Surrogate-model predictions

According to surrogate HSE06, a vacancy–nickel defect pair (V_In–Ni_i) in InP (remark: shallow levels aren't counted) has a (+/0) CTL above the VBM of 0.16 eV. According to ML-HSE06, a lanthanum–manganese defect pair (LaGe–MnGe) in quartz-type GeO2 (remark: shallow levels aren't counted) has a (2+/+) CTL above the VBM of 0.71 eV.